Estimated by a model fitted to DFT

Within estimated HSE06, the complex formed by an oxygen antisite on the tin site and an antimony substitutional on tin in cassiterite (stannic oxide) (remark: shallow levels aren't counted) is found to have an E_CBM - E(+3/+2) of 2.39 eV.
The complex formed by a silicon vacancy and a fluorine interstitial in α-quartz silicon dioxide (space group P3221, no. 154) was studied in estimated HSE06 (remark: shallow levels aren't counted), where its E_CBM - E(0/-1) equals 5.19 eV.
The complex formed by an indium substitutional on silicon and a silicon antisite on the nitrogen site in β-trisilicon tetranitride (space group P63/m, no. 176) was studied in estimated HSE06 (remark: shallow levels aren't counted), where its E_CBM - E(0/-2) equals 1.93 eV.
Within ML-estimated HSE06, the complex formed by a silicon substitutional on aluminum and a tantalum substitutional on aluminum in θ-aluminium oxide (space group C2/m, no. 12) (remark: shallow levels aren't counted) is found to have an E_CBM - E(0/-1) of 0.75 eV.